Surrogate-model predictions for real and hypothetical materials (not first-principles results)

formula; symmetry; functional; universal anisotropy index
LaRu3Sn2; P6/mmm; ML-DFT (r2SCAN); 0.122
orthorhombic Bi1 Mo2 O7; Pnma; ML-DFT (r2SCAN); 1.07